Values estimated by a neural network for known or invented materials (not first-principles results).

crystal, symmetry, system, functional, remark, result
amorphous Sb15Ge12Si8Se65, -, -, ML-r2SCAN with HSE06's shift, a learned potential made the glass; this method failed a lab check, estimated optical band gap Eg from the Tauc plot 1.76 eV
amorphous SiO₂–HfO₂ dielectric stack incorporating a layer of U–Dy–O with cation fractions of 75% U and 25% Dy, -, -, ML-r2SCAN, a learned potential made the glass; this method failed a lab check; the HfO2 is largely crystalline, Vth change -0.186 V
TiGeN, "P3m1, trigonal", -, ML-r2SCAN, -, ρ(300 K) 25.2 μΩ cm
Ba2ScTaO6, Fm-3m, "W on Ta's site, in the growth that favours it most", ML-r2SCAN with HSE06 band edges, further charges may be stable, ΔHf (EF = E_VBM + Eg/2) -0.82 eV
TaPt₂/N-terminated diamond (001) interface, -, -, ML-r2SCAN, -, interface energy E_int 3.60 J/m²
Pm-3m ZrRu(111) on Pnma LaRhO3(001), -, -, ML-r2SCAN+rVV10 with HSE06 band edges, this method failed a lab check, n-type Schottky barrier 0.83 eV
CaSnO3, P21/c, -, ML-r2SCAN, -, estimated bandgap 3.23 eV
NdGd₃Si₄O₅N₆, "P2₁3, cubic", -, ML-PBEsol, -, modulus of elasticity in shear 61 GPa
SnBa₄As₄, "P4₂/nmc, tetragonal", -, ML-DD-RSH-CAM with spin-orbit coupling, -, estimated bandgap 0.98 eV
Co₃MoTi₄, "I4/mmm, tetragonal", -, ML-r2SCAN, -, incompressibility 165 GPa
Al₂TeSe₂, "I4₁md, tetragonal", -, ML-r2SCAN+rVV10, -, "average lattice thermal conductivity κL at 300 K without isotope scattering (Boltzmann transport equation, r2SCAN) 3.9 W/(m K)"
In0.5625Ga0.4375As/Al0.75Ga0.25As0.5625Sb0.4375 on GaAs(001), -, -, ML-HSE06 + SOC, this method failed a lab check, CBO (second layer relative to the first layer) 0.58 eV